Estimates for ideal, clean interfaces

Task: estimate the ML-r²SCAN+rVV10 result for a film of orthorhombic ScGe(010) on cubic ZnSe(110) (remark: this method failed a lab check: work of separation).
Answer: interfacial work of separation 1.09 J/m²

Q: What does ML-r²SCAN+rVV10 give for a film of monoclinic Pt5Se4(001) on tetragonal Mn2Au(001)?
A: The interfacial work of separation is 2.26 J/m².

Task: estimate the ML-r²SCAN+rVV10 result for a film of cubic NdB6(111) on cubic ScPd3(111).
Answer: interfacial work of separation 3.33 J/m²

Task: estimate the ML-r²SCAN+rVV10 result for Fm-3m CaTe(100) on Pnma MgB4(101).
Answer: interfacial work of separation 1.04 J/m²

Q: What does ML-r²SCAN+rVV10 give for Pm-3n Nb3Au(111) on R-3m PtCoO2(0001)?
A: The interfacial work of separation is 6.31 J/m².

Task: estimate the ML-r²SCAN+rVV10 result for a film of orthorhombic CaAg(001) on tetragonal Pt2Si(100).
Answer: interfacial work of separation 2.36 J/m²

Q: What does ML-r²SCAN+rVV10 give for a film of hexagonal TiB2(0001) on cubic Nb3Sn(110)?
A: The interfacial work of separation is 6.26 J/m².

Q: What does ML-r²SCAN+rVV10 give for the interface between Fe(110) and diamond-structured C(111) (remark: this method failed its lab check)?
A: The interfacial work of separation is 2.45 J/m².

Q: What does ML-r²SCAN+rVV10 give for a film of tetragonal ZrH2(101) on cubic Cs2PtCl6(110) (remark: this method failed a lab check: work of separation)?
A: The interfacial work of separation is 0.98 J/m².

Q: What does ML-r²SCAN+rVV10 give for a film of tetragonal MnIr(112) on tetragonal LiOH(001) (remark: this method failed a lab check: work of separation)?
A: The interfacial work of separation is 0.75 J/m².

Q: What does ML-r²SCAN+rVV10 give for a film of fcc Cu(111) on body-centered tetragonal Pa(101)?
A: The interfacial work of separation is 3.43 J/m².

Task: estimate the ML-r²SCAN+rVV10 result for the interface between CuPd(110) and TaSi2(11−21) (remark: this method has passed no lab check, and failed one on pairs that react).
Answer: interfacial work of separation 3.69 J/m²

Q: What does ML-r²SCAN+rVV10 give for a film of α-Ti2Se(010) on monoclinic YTaO4(010) (remark: this method failed a lab check: work of separation)?
A: The interfacial work of separation is 1.71 J/m².

Task: estimate the ML-r²SCAN+rVV10 result for P63mc CdS(0001)B on P-3m1 CaCd2Sb2(0001).
Answer: interfacial work of separation 0.73 J/m²

Q: What does ML-r²SCAN+rVV10 give for a film of cubic ScAs(100) on cubic LaMg(100)?
A: The interfacial work of separation is 1.63 J/m².

Task: estimate the ML-r²SCAN+rVV10 result for a film of orthorhombic SrCaSi(001) on hexagonal BaAgSb(11-20).
Answer: interfacial work of separation 1.04 J/m²